Properties predicted by machine learning:

When In₈Fe₂Ta (C2/m) is calculated with ML-DFT (r2SCAN), the plasma energy is 2.5 eV.
We ran ML-DFT (r2SCAN) on a SnMgCu₂S₄(001) slab (P4̄2m) and found that its VBM depth below vacuum is 5.2 eV.
We ran ML-DFT-PBEsol on the (100) surface of Nb4WCN4 (C2) and found that its specific surface energy is 2.9 J/m².
When HgAc₂I₈ (C2/m) is calculated with ML-r2SCAN+rVV10, the me* is 0.7 mₑ.
We ran ML-r2SCAN+U on WCoZn₂SrF₁₂ (P1̄) and found that its hole mass is 26 mₑ.
We ran ML-r2SCANh on Ta₂Sr₄O₉ (P6̄) and found that its ε∞ is 3.4.
When the TaFe₂TeSe homobilayer is calculated with ML-r2SCAN+rVV10 (remark: this method failed a lab check), the work of separation W_sep is 0.37 J/m².
When PuYK₂Se₄ (P2/m) is calculated with ML-r2SCAN+rVV10, the hole mass is 1.3 mₑ.